Surrogate-model predictions

{"compound": "SiO2(001) (α-cristobalite type)–Nb(110) interface", "method": "surrogate r2SCAN+rVV10", "remark": "this method failed a lab check: a work of adhesion's change between two substrates", "work of separation [J/m²]": 2.85}
{"compound": "Pm-3m HoRh(100) on P63/mmc TaS2(0001)", "method": "surrogate r2SCAN+rVV10", "work of separation [J/m²]": 2.8}
{"compound": "Pm-3m TbZn(100) on F-43m GaAs(110)", "method": "surrogate r2SCAN+rVV10", "remark": "this method failed a lab check: work of separation", "work of separation [J/m²]": 2.24}
{"compound": "MoGe2(001) (Pnma)/Fe3C(110) (Pnma)", "method": "surrogate r2SCAN+rVV10", "work of separation [J/m²]": 3.44}